Neural-network predictions for materials that may not exist.

ML-r²SCAN+U gives Zr2Sn2OsRuO12 (R3) a hole effective mass in the ab plane of 6.3 m_e.
ML-DFT (r2SCAN) gives Y2Co4ZnSn3 (P-4m2) an unscreened Drude plasma energy of 2.22 eV.
ML-DFT (r2SCAN) predicts that Rb2Na4Zn6O9 (Amm2) has a volume of 13.8 Å3/atom.
ML-r²SCAN+rVV10 predicts that Ga2CaLi4Sb3 (P-4m2) has a formation energy E_f calculated with spin–orbit coupling (SOC) of -0.59 eV per atom.
ML-DFT (r2SCAN) gives ZrCuSi (P6_3/mmc) a stiffness coefficient c12 of 98 GPa.
ML-DFT (r2SCAN) gives Tb3Au3Ga8 (Immm) an ε″ (interband, 2 eV) of 32.2.
ML-DD-RSH-CAM gives the point defect Zn_Cu in Cu2CdGeTe2S2 (C2) (remark: further charges may be stable) a (1+/0) defect level below the bottom of the conduction band of 0.01 eV.
ML-r²SCAN with spin–orbit coupling predicts that C2H30CdO18S2 (R-3) has a conduction-electron spin splitting of 0.0 meV.
ML-DFT (r2SCAN) predicts that Ca3LaHf2As6 (C2/m) has a maximum plasma energy ħω_p of 2.83 eV.
ML-DFT (r2SCAN) predicts that Ca3In8Sn (R3m) has a formation energy E_f calculated with spin–orbit coupling (SOC) of -0.33 eV per atom.
ML-r²SCAN+U predicts that LaVS4 (I4_1/amd) has a hole effective mass in the ab plane of 1.51 m_e.
ML-DFT (r2SCAN) predicts that Mn3NbNi6Pd14 (P4/mmm) has an ε″ (interband, 0.5 eV) of 84.